Machine-learning estimates, not calculations

According to surrogate r2SCAN+rVV10, P4/mmm MnPt(101) on P4/nmm BiOCl(001) (remark: this method failed a lab check: work of separation) has a work of separation per unit area of 0.43 J m-2.

At the surrogate r2SCAN+rVV10 level, F-43m InAs(110) on I-42d AgInSe2(110) shows a work of separation per unit area of 1.1 J m-2.